Wherever a method is named below, the value is a machine-learned estimate of what it would give, not a calculation or measurement. Some random noise has been added.

ML-estimated r2SCAN | an extra Cl atom between lattice sites placed at the LaC2-on-Si(001) interface (remark: an idealized interface) | segregation energy (best interface site versus semiconductor bulk, negative values favour pile-up) | -5.52 eV
When the interface between Cu(001) and W5Si3-type W5Si3(101) containing 3/4 ML of O (remark: not checked against measurements) is treated with ML-estimated r2SCAN, the relaxed work of adhesion is 0.9 J/m².
As for a layer of Os(0001) on a substrate of ReB2(11-20) (rhenium diboride structure) with 1.1e15 atoms/cm² of B sandwiched between them (remark: not checked against measurements), the relaxed separation work with ML-estimated r2SCAN comes out at 4.14 J/m².
Applied to a single vanadium interstitial with Co substituting for Y as its nearest neighbour in bixbyite Y2O3 (remark: all defects neutral), ML-estimated HSE06 gives the defect-defect binding energy as 4.24 eV.
In ML-estimated r2SCAN+rVV10, the work of separation (relaxed, with the impurity staying on whichever surface gives the lower energy) associated with the TiN(001)/LaPO4(010) (monazite structure) interface with Mg at a dose of 3.5e14 cm^-2 (remark: this method failed a lab check: a work of adhesion's change between two substrates) is 0.7 J/m².
The ML-estimated HSE06 functional places the defect binding energy (pair and separate parts all uncharged, positive means bound) for an interstitial Cl atom next to the Pd_W substitutional defect in WSe2 (P63/mmc) at 1.2 eV.
Result for SiGe, ordered as zinc blende (the real alloy is random) containing H occupying one Si site and O at an interstitial site as nearest neighbours, ML-estimated HSE06 level, binding energy (energy released when two neutral defects form a neutral pair): 1.4 eV.
The ML-estimated HSE06 number for the pairing energy (isolated neutral defects minus neutral pair, positive if bound) of a pair of adjacent defects in GaSb (F-43m) comprising Zr at an interstitial site and Cu at an interstitial site is 0.5 eV.
With ML-estimated r2SCAN+rVV10, the work of separation (relaxed, with the impurity staying on whichever surface gives the lower energy) for the W(110)-on-aluminium diboride-type ScB2(10-11) interface carrying 8.4 H atoms per square nanometre (remark: this method has passed no lab check, and failed one on pairs that react) is 2.1 J/m².
For interstitial Mo at the boundary between SiGe(110) and a film of YSi (remark: an idealized interface), the interface segregation energy (referenced to the dopant inside the semiconductor, negative if the best interface site attracts it) expected from ML-estimated r2SCAN is about -1.5 eV.
ML-estimated r2SCAN+rVV10 | the Au(001)-on-NaCl(001) (rock salt structure) interface carrying 1.00 ML of O (remark: this method failed a lab check: a work of adhesion's change between two substrates) | relaxed interfacial work of separation | 0.3 J/m2
